Surrogate-model predictions for materials that may not exist

HfSiS contact to 1L-WSSe (S side down) | ML-r2SCAN+rVV10 with HSE06 band edges (remark: this method failed a lab check) | barrier height ΦBn: 0.79 eV